monoclinic ZrAg2SeS2 in #11, (001) facet
functional: ML-r2SCAN+rVV10
ionization energy: 5.63 eV

Hf4C5 in I4/m
functional: ML-r²SCAN
shear modulus: 164 GPa

ScOCl in Pmmn, I on O's site
functional: ML-r2SCAN+rVV10 with HSE06 band edges
remark: further charges may be stable
transition level above valence band (+1/0): 4.30 eV

monoclinic Sc2NiSi3 in #14, (100) facet
functional: ML-RPBE
adsorption energy of CO by RPBE: -1.07 eV

amorphous Sc0.8Zn0.2O1.4 on GaN
functional: ML-r2SCAN with hybrid band edges
remark: a learned potential made the glass; this method failed a lab check
electron barrier: 1.46 eV

tetragonal GaZn2AgSe4 in #121, N-on-Se substitution (NSe)
functional: ML-r2SCAN with HSE06 band edges
remark: further charges may be stable
transition level above valence band (0/-1): 0.15 eV

tetragonal HgMgO2F2 in #121
functional: ML-HSE
predicted band gap: 2.78 eV

monoclinic C7H12N4O3S in #14
functional: ML-r2SCAN+rVV10
electron effective mass: 6.5 electron masses

MoAs2S6 in P1, at 300 K
functional: ML-r2SCAN+rVV10
isotopically pure lattice thermal conductivity: 4.6 W/(m K)

ZnO(0001) with an IrSi overlayer
functional: ML-r²SCAN
interface energy: 0.63 J/m²

SrTiPd6 in P4/mmm
functional: ML-r²SCAN
bulk modulus: 129 GPa

hexagonal RbScSe2O8 in #186
functional: ML-r²SCAN
formation energy: -1.62 eV per atom

junction between Mg0.1875Cd0.8125Se and GaSb0.875As0.125, coherently strained to (001)-oriented ZnS0.0625Te0.9375
functional: ML-HSE06 with spin–orbit coupling
remark: this method failed a lab check
hole barrier from the first layer into the second: -1.57 eV

junction between SrHfO3 and AgTaO3, coherently strained to (001)-oriented BiSc0.25Lu0.75O3
functional: an ML model of a dielectric-dependent hybrid with spin–orbit coupling
remark: this method failed a lab check
hole barrier from the first layer into the second: -0.98 eV

Ni(NH2)2 in P42/nmc
functional: ML-r2SCAN+rVV10
shear modulus: 15.5 GPa

Be2Si2AsP3 in C2
functional: ML-HSE06, on the structure from r2SCANh
electronic permittivity in HSE06: 8.6

LiF(100) (Fm-3m) on SiO2(101) (I-42d)
functional: ML-r2SCAN+rVV10 with HSE06 band edges
valence offset (film less substrate): -0.70 eV

orthorhombic AlAsSe4 in #23
functional: ML-r2SCAN and r2SCAN+rVV10
electronic permittivity: 5.55

orthorhombic Nb2Sc2Ca9O17 in #36
functional: ML-r²SCAN
predicted band gap: 3.58 eV

Ti-terminated Ti5Si3(0001)–V(110) interface
functional: ML-r2SCAN+rVV10
remark: this method failed a lab check
work of separation: 3.96 J/m²

C14H10N4S2 in P4bm
functional: ML-r2SCAN+rVV10
electron effective mass: 4.9 electron masses

orthorhombic RuCa3 in #62
functional: ML-r²SCAN
remark: without LO-TO splitting
highest zone-center phonon: 243 cm⁻¹

amorphous SiO2/HfO2 with a mixed-oxide dipole layer (50% Ce, 50% Hg)
functional: ML-r²SCAN
remark: a learned potential made the glass; this method failed a lab check; the HfO2 is largely crystalline
threshold shift: -0.596 V

Ba3SiO5 in P-43m
functional: ML-HSE
electronic permittivity: 3.18

amorphous As20Sb18Te12Se50
functional: an ML model of a learned potential
density: 4.85 g/cm³

GaN(000-1) with a HfOs overlayer
functional: ML-r2SCAN with HSE06 band edges
remark: this method failed a lab check
electron barrier: 1.13 eV

amorphous iron-cobalt-hafnium (68 at.% Fe, 21 at.% Co and 11 at.% Hf)
functional: ML-r²SCAN
remark: a learned potential made the glass
density: 9.10 g/cm³

Na(110) on N-ended MoN(11−20) (δ-MoN structure)
functional: ML-r2SCAN+rVV10
remark: this method failed a lab check
work of separation: 1.15 J/m²

orthorhombic Cd2ZnHf9N6 in #47
functional: ML-r²SCAN
predicted band gap: 0.00 eV

amorphous Al20.6Si14.3Ti1.8O63.2
functional: ML-r²SCAN
remark: a learned potential made the glass
static dielectric constant: 6.62

orthorhombic RhPdSn2YCa in #38
functional: ML-GGA-PBEsol
formation energy: -0.80 eV per atom

P42/mnm CoF2(110) on P4mm PbTiO3(100), fit 2
functional: ML-r2SCAN+rVV10 with HSE06 band edges
valence offset (film less substrate): -0.40 eV